# ML estimates for materials that may not exist (not calculations)

We ran ML-DFT-r2SCAN on La2Sc3 (R-3m) and found that its v_F,rms is 2.78 ×10⁵ m/s.
We ran ML-DFT-r2SCAN on Zr4PtPdAs2 (I-4m2) and found that its v_F,rms is 3.15 ×10⁵ m/s.
When ScLiSi2 (Pmm2) is calculated with ML-DFT-r2SCAN, the v_F,rms is 5.26 ×10⁵ m/s.
We ran ML-DFT-r2SCAN on YSc6In4Ga2Au2 (Cmmm) and found that its v_F,rms is 3.15 ×10⁵ m/s.
We ran ML-DFT-r2SCAN on SnCr2 (Fd-3m) and found that its v_F,rms is 2.62 ×10⁵ m/s.
When NiRuSn4 (I4/mcm) is calculated with ML-DFT-r2SCAN, the v_F,rms is 5.19 ×10⁵ m/s.
We ran ML-DFT-r2SCAN on Sc2CoAs (P21/m) and found that its v_F,rms is 2.47 ×10⁵ m/s.
When NiPtAs (P-31m) is calculated with ML-DFT-r2SCAN, the v_F,rms is 5.65 ×10⁵ m/s.
We ran ML-DFT-r2SCAN on Al4AsC2S (P-6m2) and found that its v_F,rms is 8.1 ×10⁵ m/s.
We ran ML-DFT-r2SCAN on Ca5Mn6As4P3 (I4mm) and found that its v_F,rms is 2.29 ×10⁵ m/s.
When MnRhAl3 (I4mm) is calculated with ML-DFT-r2SCAN, the v_F,rms is 3.82 ×10⁵ m/s.
When Ba3SrLa4Sc12Ag20 (Immm) is calculated with ML-DFT-r2SCAN, the v_F,rms is 3.15 ×10⁵ m/s.